Learned estimates of DFT results for possibly hypothetical materials (not calculations):

* Pu2Ni4AuSe8S4 (P4/nmm, tetragonal), V_{Ni}[0] defect, Ni-rich: ML-DFT (r2SCAN) formation energy 1.28 eV
* LaH3 (Pmmn), (001) surface: ML-DFT (r2SCAN) surface energy γ 0.68 J/m2
* amorphous SiO2–HfO2 dielectric stack incorporating a layer of Nb–Ac–O with cation fractions of 75% Nb and 25% Ac: ML-DFT (r2SCAN) (remark: a learned potential made the glass; this method failed a lab check; the HfO2 is largely crystalline) gate threshold voltage shift -0.288 V
* wurtz-stannite Li2CdGeO4: ML-DFT (r2SCAN) isotope-pure κ_ph at T = 300 K, averaged over directions (BTE, r2SCAN) 7.2 W/(m K)
* Bi2B6O9 (C2, monoclinic): ML-hybrid DFT (HSE06) predicted energy gap 0.95 eV
* TiAl8C7 (R-3m): ML-DFT (r2SCAN) average linear thermal expansion coefficient at 300 K 6.2 ppm/K
* Ho2Hf2O7 (Fd-3m, cubic), (331) slab, from the bulk band edges: ML-DFT (r2SCAN) (remark: 4f levels left out) VBM depth below vacuum 5.68 eV
* titanium(0001)/rutile-type magnesium fluoride (100): ML-r2SCAN+rVV10 (remark: this method failed a lab check) interfacial work of separation 1.05 J/m2
* Li3Sb2AuNa4Al2O12 (C2/m, monoclinic), (201) slab: ML-DFT (r2SCAN) surface energy γ 0.97 J/m2
* Pt3Si (Pm-3m, cubic): ML-r2SCAN, quasi-harmonic to first order r2SCAN-calculated average linear thermal expansivity at T = 300 K 11.3 ppm/K
* a-B0.8Ti0.2O1.37N0.15/4H-SiC stack: ML-r2SCAN with hybrid band edges (remark: a learned potential made the glass; this method failed a lab check) conduction-band offset ΔE_c (barrier for electrons) 1.27 eV
* orthorhombic inverse perovskite Ca3SiO (Pnma, orthorhombic), Cl_{O} defect: ML-hybrid DFT (HSE06) (remark: further charges may be stable) transition level ε(+/0) measured from the VBM 0.57 eV
* Eu8IrO2 (C2/m), (010) surface: ML-r2SCAN+rVV10 surface energy γ 0.65 J/m2
* a-GeTeSe (atomic ratio Ge:Te:Se = 28:45:27): ML-r2SCAN+rVV10 (remark: a learned potential made the glass) elastic modulus (E) 18.5 GPa
* MgZr3N (Pm-3m): ML-DFT (r2SCAN) bulk modulus B_0 132 GPa
* ScTi3 (P4/nmm, tetragonal), (104) slab: ML-DFT (r2SCAN) work function 3.96 eV
* Y4RuGa12 (Im-3m, cubic), (100) slab: ML-DFT (r2SCAN) surface energy γ 1.22 J/m2
* a-La–Ti–Zr–Sr–O (19.7 at.% La, 10.4 at.% Ti, 5.2 at.% Zr, 1.9 at.% Sr and 62.8 at.% O): ML-r2SCAN with HSE06's shift (remark: a learned potential made the glass; this method failed a lab check) predicted band gap energy by the Tauc method 4.70 eV
* RuAl on 4H-SiC(0001): ML-DFT (r2SCAN) interface energy per unit area 1.95 J/m2
* Mn7Tl14VS24 (P4/n, tetragonal): ML-HSE06, on the structure from r2SCAN ion-clamped dielectric constant from the HSE06 hybrid functional 7.73
* a-Bi–Ge–O (20.6 at.% Bi, 16.2 at.% Ge and 63.2 at.% O): ML-r2SCAN+rVV10 (remark: a learned potential made the glass) elastic modulus (E) 51.4 GPa
* Fe7Sn3 (C2/m, monoclinic), (100) slab: ML-DFT (r2SCAN) surface energy γ 1.11 J/m2
* strontium(001)/fluorite-type lead fluoride (111): ML-r2SCAN+rVV10 with HSE06 band edges E_c − E_F at the interface 1.26 eV
* Sn3O4 (P42/mbc), As on O's site, in the growth that favours it most: ML-r2SCAN with HSE06 band edges (remark: further charges may be stable) defect formation enthalpy with the Fermi energy at midgap 1.94 eV
* Cu2ZrBSe4 (I-4), interstitial H, in the growth that favours it most: ML-r2SCAN with HSE06 band edges (remark: further charges may be stable) defect formation enthalpy with the Fermi energy at midgap 1.15 eV
* crystalline Ru3Nb in contact with a-Al2O3: ML-DFT (r2SCAN) (remark: a learned potential made the glass; this method failed a lab check) gate electrode EWF 4.53 eV
* Ti3AlN(100) (Pm-3m)/yttrium tantalate (001) (P2/c) contact, fit 4: ML-r2SCAN+rVV10 with HSE06 band edges (remark: this method failed a lab check) E_c − E_F at the interface 1.10 eV
* Zr2Ta4Zn3C3 (C2/c, monoclinic), (110) slab: an ML model of the study of adsorption in HSE06+D4 (starting from r2SCAN's structures) H adsorption energy (HSE06+D4) -1.32 eV
* Ta3Al12Co6Si4Ni51 (R3m): ML-DFT (r2SCAN) unscreened plasma frequency 2.03 eV
* Cu3(TeO3)Cl3 (P-1, triclinic): ML-DFT (r2SCAN) electron effective mass 9.6 m0
* ZnScSi2O6 (P21/c, monoclinic), (100) slab: ML-r2SCAN+U surface energy γ 0.68 J/m2
* HZO(001) (P21) [ferroelectric hafnia (100)]/boron phosphide (110) (F-43m) stack: ML-r2SCAN+rVV10 (remark: this method failed a lab check) interfacial work of separation 1.83 J/m2